# Values estimated by a neural network for materials that may not exist

Formula & Space group & System & Theory & Remark & Result \\
\hline
Li8Ac4Al3BS16 & P-6c2 & Br on S's site, in the growth that favours it most & ML-r2SCAN with HSE06 band edges & further charges may be stable & defect formation energy E^f for a mid-gap Fermi level 0.32 eV \\
CaCu4Se2 & I4/mcm & (112) surface & ML-RPBE & - & E_ads(O) from RPBE 0.86 eV \\
W₂Si₃O₁₂ & No. 167 & - & ML-DFT-r2SCAN & - & average electron effective mass 3.2 m_0 \\
amorphous N71Si29 oxide & - & - & ML-r2SCAN+rVV10 & a learned potential made the glass & formation energy -1.58 eV/atom \\
BaBiO₅N & No. 44 & - & ML-DFT-HSE06 & - & estimated band-gap energy 3.47 eV \\
LaGeSi2 & P-3m1 & (0001) surface & ML-DFT-r2SCAN & - & electron work function 4.44 eV \\
Bi₆SeO₁₂ & No. 148 & C-on-O substitution & ML-DFT-HSE06 & further charges may be stable & (0/-1) charge transition level above the VBM 2.14 eV \\
SrGeO3/NaSbO3 on LaAl0.75In0.25O3(001) & - & - & an ML model of a dielectric-dependent hybrid+SOC & this method failed a lab check & conduction band offset of NaSbO₃ with respect to SrGeO₃ 0.25 eV \\
P21/m MoTe2(001) on P-3m1 Ba5Ta4O15(0001) & - & - & ML-r2SCAN+rVV10 with HSE06 band edges & this method failed a lab check & n-SBH 2.89 eV \\
Ag23Hg(CO4)(AsO4)7 & P1 & temperature: 300 & ML-DFT-r2SCAN & - & direction-averaged phonon thermal conductivity of the isotopically pure crystal at 300 K from the Boltzmann transport equation with r2SCAN 0.49 W/m·K \\
molybdenum trioxide & No. 129 & (001) face & ML-DFT-r2SCAN & - & surface energy γ 0.23 J m⁻² \\
Cd₂Na₃PBrCl₄ & No. 5 & - & ML-DFT-r2SCAN & - & B0 23.8 GPa \\
GaSb–Cd₀.₉₃₇₅Mg₀.₀₆₂₅S₀.₉₃₇₅Se₀.₀₆₂₅ heterointerface, pseudomorphic on GaSb(001) & - & - & ML-HSE06+SOC & this method failed a lab check & valence band offset of GaSb with respect to Cd₀.₉₃₇₅Mg₀.₀₆₂₅S₀.₉₃₇₅Se₀.₀₆₂₅ 1.79 eV \\
Y9Sc9Br22O16 & P63/mmc & (10-13) surface & ML-r2SCAN+rVV10 & - & ionisation energy 6.17 eV \\
SnIn₂Ca₂S₇ & No. 3 & (101) face & ML-r2SCAN+rVV10 & - & ionisation energy 6.01 eV \\
non-crystalline Ga₀.₆₄Al₀.₃₆OxNy (N/(N+O) = 0.11) & - & - & ML-r2SCAN with HSE06's shift & a learned potential made the glass; this method failed a lab check & estimated band gap energy by the Tauc method 3.61 eV \\
ScZnCsTe₃ & No. 63 & (132) face & ML-r2SCAN+rVV10 & - & surface energy γ 0.40 J m⁻² \\
CoMgO₃ & No. 63 & - & ML-r2SCAN, quasi-harmonic to first order & - & direction-averaged linear expansion coefficient αL(300 K) computed with the r2SCAN functional 9.2 10⁻⁶/K \\
MnSr₂Ge & No. 225 & - & ML-DFT-r2SCAN & - & average linear thermal expansion coefficient at 300 K 19.7 10⁻⁶/K \\
YSc2InO & P4/mmm & (100) surface & ML-DFT-r2SCAN & - & electron work function 3.04 eV \\
B₂₁H₁₅FO₂Cl & No. 4 & - & ML-r2SCAN+rVV10 & - & estimated band-gap energy 3.75 eV \\
largely disordered PbTa on amorphous Al2O3 with 2 O/nm² between them & - & - & ML-DFT-r2SCAN & a learned potential made the glass & rigid work of separation 1.38 J m⁻² \\
Sr2Zr3O8 & C2/m & - & ML-DFT-r2SCAN & - & E_form -3.58 eV/atom \\
Rh₆CrTi & No. 123 & - & ML-DFT-r2SCAN & - & shear modulus of elasticity 141 GPa \\
Cr₂K₃Cl₇ & No. 139 & - & ML-r2SCAN+U+rVV10 & - & plasma energy ħω_p 1.77 eV \\
CrCu₂SiS₄ & No. 121 & - & ML-r2SCANh & - & static dielectric constant 9.2 \\
Co₅Zn₃Be₂F₃₀ & No. 163 & - & ML-DFT-HSE06 & - & electronic part of the relative permittivity (εel) 2.92 \\
ordered ZrAsSe₀.₅S₀.₅ & No. 44 & - & ML-DFT-r2SCAN & - & estimated band-gap energy 0.00 eV \\
Al₂Nb & No. 166 & - & ML-DFT-r2SCAN & - & average linear thermal expansion coefficient at 300 K 8.6 10⁻⁶/K \\
Er₂Fe₃Si₃Sb₁₈Au₂ & No. 38 & - & ML-DFT-r2SCAN & 4f levels left out & estimated band-gap energy 0.00 eV \\
PbHfO₃–CaSnO₃ heterointerface, pseudomorphic on KNbO₃(001) & - & - & an ML model of a dielectric-dependent hybrid+SOC & this method failed a lab check & valence band offset of PbHfO₃ with respect to CaSnO₃ 1.48 eV \\
F-43m CdS(110) on P42/mnm MnF2(100) & - & - & ML-r2SCAN+rVV10 with HSE06 band edges & - & valence band offset of CdS with respect to MnF₂ 0.48 eV \\